Surrogate-model predictions

| compound | functional | remark | interfacial work of separation [J m-2] |
|---|---|---|---|
| orthorhombic SiSe2(010) with a bcc Nb(100) overlayer | surrogate r2SCAN+rVV10 | this method failed a lab check: work of separation | 2.53 |
| orthorhombic RuB2(001) with a tetragonal CuAl2(110) overlayer | surrogate r2SCAN+rVV10 | - | 3.75 |
| L12 NbIr3(100) with a tetragonal TiAl(001) overlayer | surrogate r2SCAN+rVV10 | - | 7.28 |
| antiperovskite Ti3AlN(100) with a L12 ThRh3(111) overlayer | surrogate r2SCAN+rVV10 | - | 3.73 |
| orthorhombic SrHfO3(010) with a CsCl-type TmTl(100) overlayer | surrogate r2SCAN+rVV10 | this method failed a lab check: work of separation | 2.05 |
| chalcopyrite MgGeP2(110) with a WC-type MoP(0001) overlayer | surrogate r2SCAN+rVV10 | this method failed a lab check: work of separation | 3.64 |
| tetragonal Fe2B(001) with a cubic ZrN(100) overlayer | surrogate r2SCAN+rVV10 | - | 2.67 |
| Ni(111) deposited on Pd2Si(10−11) | surrogate r2SCAN+rVV10 | this method has passed no lab check, and failed one on pairs that react | 3.18 |
| cubic BaZrO3(100) with a cubic Ti2C(100) overlayer | surrogate r2SCAN+rVV10 | this method failed a lab check: work of separation | 2.89 |
| rhombohedral Sr2NI(10-14) with a hexagonal CuAlO2(11-20) overlayer | surrogate r2SCAN+rVV10 | - | 0.97 |
| tetragonal AgAlSe2(103) with a zinc-blende AlSb(110) overlayer | surrogate r2SCAN+rVV10 | - | 0.75 |
| cubic CoO(100) with a proustite Ag3AsS3(11-20) overlayer | surrogate r2SCAN+rVV10 | - | 0.8 |
| kesterite Cu2ZnGeTe4(001) with a L12 CuAu3(100) overlayer | surrogate r2SCAN+rVV10 | this method failed a lab check: work of separation | 1.63 |
| D03 LaMg3(111) with a cubic V3Si(110) overlayer | surrogate r2SCAN+rVV10 | - | 2.79 |
| half-Heusler ZrCoBi(110) with a monoclinic HfSe3(001) overlayer | surrogate r2SCAN+rVV10 | - | 1.32 |
| orthorhombic HfSi(110) with an orthorhombic RuB2(110) overlayer | surrogate r2SCAN+rVV10 | - | 3.4 |